Sr2MgAsSb in Cmc21 by ML-r2SCAN and r2SCAN+rVV10 -> electronic permittivity 8.00
AuTlSe2 in P212121 by ML-hybrid DFT (HSE06) -> electronic permittivity 9.6